Surrogate-model predictions

Compound; Space group; System; Theory; Remark; Result
wurtzite BeO; P63mc; As on O's site next to interstitial K; ML-estimated DFT-HSE06; shallow levels aren't counted; transition level above valence band (+1/0) 2.96 eV
molybdenite (moly disulfide); No. 194; Y–Ag complex (Y_Mo–Ag_Mo); ML-predicted DFT-HSE06; -; binding energy (positive if they attract) (Ag_Mo(-1) + Y_Mo(-2) → Ag_Mo–Y_Mo(-3)) 0.05 eV
2H-WSe2; P63/mmc; Na on W's site next to a vacancy of Se; ML-estimated DFT-HSE06; shallow levels aren't counted; transition level above valence band (-2/-3) 1.36 eV
ZnSe; F-43m; Ge migration by the interstitial mechanism, zinc-blende, charge 0; ML-DFT-r2SCAN; -; migration barrier 0.66 eV